A fitted model's guesses for possibly hypothetical materials (not calculations):

Ir(110)/ML MoSSe (S side down) contact / ML-r²SCAN+rVV10 / unrelaxed work of separation: 1.93 J/m²
Ga2 Ge2 La1 in I4/mmm, (0 0 1) surface plane / ML-DFT (r2SCAN) / work function: 4.21 eV
O3 Pd1 Se1 in C2/m, palladium self-interstitial / ML-r²SCAN+rVV10 with HSE06 band edges (remark: further charges may be stable) / transition level above valence band (+1/0): 1.18 eV
In2 Mo3 O6 S6 in P21/c / ML-DFT (r2SCAN) / formation energy: -1.37 eV/atom
C17H14Cl2O4 in Pbam / ML-r²SCAN+rVV10 / estimated band gap: 2.88 eV
Fr1 Hf1 Li1 O3 in Pbca / ML-hybrid DFT (HSE06) / estimated band gap: 5.48 eV
amorphous Si0.6Hf0.4O1.71N0.19 gate dielectric on ML MoTe2 / ML-r²SCAN with hybrid band edges (remark: a learned potential made the glass; this method failed a lab check) / electron barrier: 1.88 eV
Ca1 Co8 Fe1 Si4 in I4/mcm / ML-DFT (r2SCAN) / estimated band gap: 0.00 eV
In0.5625Al0.4375As0.3125P0.6875/Al0.6875Ga0.3125As0.5625Sb0.4375, strained to InP (001) / ML-HSE06+SOC (remark: this method failed a lab check) / hole barrier from the first layer into the second: -0.50 eV
TaS2/ML MoTe2 contact / ML-r²SCAN+rVV10 with HSE06 band edges (remark: this method failed a lab check) / electron barrier: 1.43 eV
Hf3Si2/4H-SiC(000-1) contact / ML-DFT (r2SCAN) / interface energy: 1.85 J/m²
In2 P4 Zn3 in C2/c, promethium at the zinc position, in the growth that favours it most / ML-r²SCAN+rVV10 with HSE06 band edges (remark: further charges may be stable) / formation energy with Fermi level in mid gap: 1.87 eV
LiCl(100)/Ge(111), fit 2 / ML-r²SCAN+rVV10 with HSE06 band edges / valence offset (film less substrate): -3.67 eV
Ag1 Cu1 Mg1 Ti1 in P4mm / ML-DFT (r2SCAN) / formation energy: -0.08 eV/atom
amorphous Be0.7Zr0.3O1.3 gate dielectric on InP / ML-r²SCAN with hybrid band edges (remark: a learned potential made the glass; this method failed a lab check) / electron barrier: 2.91 eV
amorphous Ca37Si44H19 at 1.946 g/cm³ / ML-DFT (r2SCAN) (remark: a learned potential made the glass) / static dielectric constant: 13.9
Ca1 In2 O4 in Fd-3m / ML-DFT (r2SCAN) / electronic permittivity: 3.67
bilayer TiSiS / ML-r²SCAN+rVV10 (remark: this method failed a lab check) / work of separation: 0.469 J/m²
gallium-germanium-tellurium-selenium glass (21 at.% Ga, 43 at.% Ge, 21 at.% Te and 15 at.% Se) / ML-r²SCAN+rVV10 (remark: a learned potential made the glass) / density: 5.23 g/cm³
RuAl(110) on a ZrO2-terminated cubic perovskite-structured BaZrO3(001) substrate / ML-r²SCAN+rVV10 with HSE06 band edges / electron barrier: 1.72 eV
La4 Si3 in I-43d, (1 0 0) surface plane / ML-DFT (r2SCAN) / surface energy: 0.99 J/m2
La1 Li1 O6 Sn2 in Pmc21 / ML-hybrid DFT (HSE06) / estimated band gap: 4.22 eV
Bi1 Ta7 in Pm-3 / ML-DFT (PBEsol) / bulk modulus: 195 GPa
Ni3 S8 Ta2 in Pbam, tungsten at the tantalum position / ML-r²SCAN with HSE06 band edges (remark: further charges may be stable) / transition level above valence band (0/-1): 1.35 eV
B3 Cr1 Ti1 in Cmcm, (1 0 1) surface plane / ML-DFT (PBEsol) / work function: 4.66 eV
Ta(110) on HfSi(111) (FeB structure) / ML-r²SCAN+rVV10 (remark: this method failed a lab check) / work of separation: 4.08 J/m²
Au4 Pd19 Pt3 Zn4 in P-3m1 / ML-DFT (PBEsol) / shear modulus: 53 GPa
Ga1 Hf1 N2 in R-3m, (10-14) surface plane / ML-BEEF-vdW, on RPBE's structures / adsorption energy of O by BEEF-vdW: -0.56 eV
YAg2Al in Fm-3m, (100) surface / ML-DFT (r2SCAN) / work function: 3.92 eV
Nb2CS2/ML antimonene contact / ML-r²SCAN+rVV10 / unrelaxed work of separation: 0.30 J/m²
Hf3 I7 K14 N25 in P-3m1 / ML-r²SCAN+rVV10 / bulk modulus: 38.0 GPa
ordered LuSn1.5Ge0.5 in Pmm2 / ML-DFT (r2SCAN) / plasma frequency: 5.22 eV